Estimated by a model fitted to DFT

1. film of calcium(001) on CuAl2-structured dimolybdenum boride (101): estimated r2SCAN+rVV10 (remark: this method has passed no lab check, and failed one on pairs that react) work of separation 2.19 J/m²
2. rubidium chloride (100)/trigonal lanthanum oxide (0001) interface: estimated r2SCAN+rVV10 work of separation 0.36 J/m²
3. cobalt aluminide (100)/YCu₅(101̄0) interface: estimated r2SCAN+rVV10 work of separation 4.09 J/m²
4. hexagonal niobium nitride (101̄0)/TmAu(111) interface: estimated r2SCAN+rVV10 work of separation 2.49 J/m²
5. I4/mmm TiAl3(101) on C2/m Hf2Te(001): estimated r2SCAN+rVV10 work of separation 1.72 J/m²
6. chromium(100)/V₃Sn(110) interface: estimated r2SCAN+rVV10 work of separation 4.3 J/m²
7. holmium monotelluride (100)/dicalcium stannide (100) interface: estimated r2SCAN+rVV10 (remark: this method failed a lab check: work of separation) work of separation 0.83 J/m²
8. chromium dioxide (101)/palladium monosilicide (011) interface: estimated r2SCAN+rVV10 work of separation 2.3 J/m²
9. scandium monoselenide (100)/Y₂BiO₂(001) interface: estimated r2SCAN+rVV10 work of separation 1.41 J/m²
10. film of AgMg(110) on Sc-terminated aluminium diboride-structured scandium diboride (0001): estimated r2SCAN+rVV10 (remark: this method has passed no lab check, and failed one on pairs that react) work of separation 2.29 J/m²
11. LaMg₂(100)/niobium monoxide (100) interface: estimated r2SCAN+rVV10 work of separation 2.38 J/m²
12. P6/mmm LaGa2(10-12) on Fm-3m Ag(111): estimated r2SCAN+rVV10 work of separation 1.7 J/m²
13. Ti₆Ge₅(011)/magnesium chloride (0001) interface: estimated r2SCAN+rVV10 (remark: this method failed a lab check: work of separation) work of separation 0.22 J/m²
14. Fm-3m PtIn2(111) on P63/mmc Ti2GaN(0001): estimated r2SCAN+rVV10 work of separation 3.09 J/m²
15. film of scandium(0001) on lithiophosphate-structured lithium phosphate (110): estimated r2SCAN+rVV10 (remark: this method failed a lab check: a work of adhesion's change between two substrates) work of separation 0.91 J/m²
16. barium aluminate (0001)/CuPN₂(100) interface: estimated r2SCAN+rVV10 work of separation 1.95 J/m²
17. Pd₂B(101)/Zr₂InN(0001) interface: estimated r2SCAN+rVV10 work of separation 4.57 J/m²
18. SrMg(111)/AuZn(111) interface: estimated r2SCAN+rVV10 work of separation 2.7 J/m²
19. hexagonal boron nitride (0001)/nickel fluoride (110) interface: estimated r2SCAN+rVV10 work of separation 0.33 J/m²
20. NbPd₃(112)/titanium trialuminide (112) interface: estimated r2SCAN+rVV10 work of separation 4.22 J/m²
21. tellurium dioxide (100)/CuBSe₂(110) interface: estimated r2SCAN+rVV10 work of separation 0.36 J/m²
22. Fd-3m Co3O4(110) on I4mm BaSrTi2O6(100) [perovskite (110)]: estimated r2SCAN+rVV10 work of separation 2.41 J/m²
23. copper(111)/rubidium iodate (112̄0) interface: estimated r2SCAN+rVV10 (remark: this method failed a lab check: work of separation) work of separation 0.79 J/m²
24. ZrNi₃(101̄1)/iridium(111) interface: estimated r2SCAN+rVV10 work of separation 4.81 J/m²